At the ML-HSE level, BaSc2Al2In2SnN8 [P2221] shows a predicted band-gap energy of 2.6 eV.
At the ML-r2SCAN+rVV10 level, amorphous germanium-antimony-tellurium-sulfur (4 at.% Ge, 19 at.% Sb, 67 at.% Te and 10 at.% S) (remark: a learned potential made the glass) shows a material density of 5.5 g cm⁻³.
At the ML-HSE level, Zn2Hg2S5 [Pnma] shows a predicted band-gap energy of 1.9 eV.
According to ML-r2SCAN with HSE06 band edges, a ZrIr3/BeTe (001) stack (remark: this method failed a lab check) has a barrier height ΦBn of 1.9 eV.